Calculated results with some random noise added

polar orthorhombic HfO2 (space group Pca21), complex formed by a Ta atom occupying a Hf lattice site and an Y atom occupying a Hf lattice site by approximate HSE06 -> pairing energy for Ta_Hf^0 + Y_Hf^- ⇌ (Ta_Hf-Y_Hf)^- (isolated defects minus complex) -0.22 eV
ZrHfO4 (space group Pc), complex formed by a Sr atom occupying a Hf lattice site and the O vacancy, ordered mixed crystal by approximate HSE06 -> pairing energy for Sr_Hf^2- + V_O^0 ⇌ (Sr_Hf-V_O)^2- (isolated defects minus complex) 0.24 eV
AlN, complex formed by the N vacancy and an interstitial H atom by approximate HSE06 -> pairing energy for Fermi level at the conduction band minimum (isolated defects minus complex) 0.43 eV
MgO, complex formed by a N atom occupying an O lattice site and a N atom occupying an O lattice site by approximate HSE06 -> pairing energy for Fermi level at the conduction band minimum (isolated defects minus complex) -0.39 eV
Si, B-vacancy complex by approximate HSE06 -> pairing energy for B_Si^- + V_Si^+ ⇌ (B_Si-V_Si)^0 (isolated defects minus complex) 0.71 eV